Machine-learning estimates for real and hypothetical materials

rhombohedral Co3CrMn4As4F4 (space group No. 160) was studied in ML-r²SCAN+rVV10, where its predicted electronic band gap equals 0.00 eV. Within ML-GW (G0W0@r²SCAN), monoclinic HgRbCsCl4 (space group No. 11) is found to have a predicted electronic band gap of 5.58 eV. Within ML-r²SCAN+rVV10 with HSE06 band edges, silicon incorporated on the arsenic sublattice in cubic ordered InAs0.875P0.125 (space group No. 216) (remark: further charges may be stable) is found to have a (0/+) donor level above the valence band of 0.01 eV. A sulfur-site vacancy in rhombohedral YRbS2 (space group No. 166) was studied in ML-DD-RSH-CAM (remark: further charges may be stable), where its (0/+) donor level above the valence band equals 3.47 eV. Within ML-r²SCAN, quasi-harmonic to first order, BaLaO3 (space group Pm-3m) is found to have an average linear CTE at 300 K (r2SCAN) of 14.0 ppm/°C. Within ML-r²SCAN, RuTa on amorphous HfO2 with 7 O/nm² between them (remark: a learned potential made the glass; this method failed a lab check) is found to have an EWF of 4.44 eV. Within ML-r²SCAN+rVV10, tetragonal Rb5ReC6N6 (space group No. 107) is found to have a ΔHf of -0.33 eV atom⁻¹. Within ML-HSE, the (151) orthorhombic ScCdBaF7 surface (space group No. 63) (from the bulk band edges) is found to have an ionization potential of 9.69 eV. Within ML-r²SCAN, trigonal W5K3O15 (space group No. 147) is found to have a predicted electronic band gap of 0.00 eV. Within ML-r²SCAN+rVV10 with HSE06 band edges, a SiGe(110)/NaTmS2(0001) stack (remark: 4f levels left out) is found to have a barrier height for holes going from SiGe to NaTmS2 of 0.10 eV. the (21-31) rhombohedral neodymium oxyfluoride surface (space group No. 166) was studied in ML-r²SCAN (remark: 4f levels left out), where its ionization potential equals 6.15 eV. TiN(001) on corundum-type In2O3(11−20) was studied in ML-r²SCAN+rVV10 with HSE06 band edges, where its n-type Schottky barrier equals -0.74 eV. Within ML-r²SCAN, the (210) orthorhombic Fe2Ge surface (space group No. 62) is found to have a specific surface energy of 1.33 J/m2. CdTe(110) contacted by VB2 was studied in ML-r²SCAN with HSE06 band edges (remark: this method failed a lab check), where its n-type Schottky barrier equals -0.02 eV. Within ML-r²SCAN with HSE06 band edges, a native zirconium interstitial in triclinic Ti12Zr3HfO32 (space group No. 1) (in the growth that favours it most) (remark: further charges may be stable) is found to have a defect formation energy with EF halfway between the VBM and CBM of -1.39 eV. Cd and Sc on each other's sites in Sc2Cd2N (space group P-3m1) (charge: 0) was studied in ML-r²SCAN, where its formation energy of a pair of neighbouring anti-site defects equals 3.00 eV. A lanthanum-site vacancy in trigonal AlScLa6SiS14 (space group No. 143) was studied in ML-HSE (remark: further charges may be stable), where its (-/0) acceptor level above the valence band equals 0.83 eV. the (20-1) monoclinic Tl3K2RbBr6 surface (space group No. 12) was studied in ML-r²SCAN+rVV10, where its specific surface energy equals 0.23 J/m2. Within ML-r²SCAN, the (021) orthorhombic Th3GeSi surface (space group No. 65) is found to have a specific surface energy of 1.36 J/m2. trigonal Li8Pt42Ni21Mg (space group No. 156) was studied in ML-r²SCAN, where its predicted electronic band gap equals 0.00 eV. Li2Cu2O3 (space group Pna21) was studied in ML-r²SCAN, where its ΔHf equals -1.32 eV atom⁻¹. Within ML-r²SCAN on a learned potential's paths, V_O migration in tetragonal Ba3B2O6 (space group No. 139) (ion charge: -2, path: the easiest) is found to have a migration energy ΔEm of 0.54 eV. Within ML-r²SCAN+rVV10 with HSE06 band edges, an AlGa3N4(010) [wurtzite (11-20)]/Ca2ZnN2(001) stack is found to have a barrier height for holes going from AlGa3N4 to Ca2ZnN2 of -0.68 eV. Within ML-r²SCAN with HSE06's shift, amorphous Ge49Sn22Te20Sb9 (remark: a learned potential made the glass; this method failed a lab check) is found to have a predicted Eg (Tauc) of 0.27 eV.